Approximate values from a learned model for known or invented materials (not first-principles results):

ML-r2SCAN predicts that Li4B4C4H (space group Cm) has an effective mass of a hole (m*$_h$) of 0.6 m₀. ML-r²SCAN+U gives RhGeF6 (space group P-1) an effective mass of a hole (m*$_h$) of 12 m₀. ML-r²SCAN+rVV10 predicts that TiMoO₄F₂ (space group P2₁/m) has an effective mass of a hole (m*$_h$) of 2.9 m₀. ML-r²SCAN+rVV10, without spin-orbit coupling, averaged at 300 K, over all directions gives KCuMoO$_4$(OH) (space group Pnma) a mean hole effective mass m$_h$* of 8 m₀.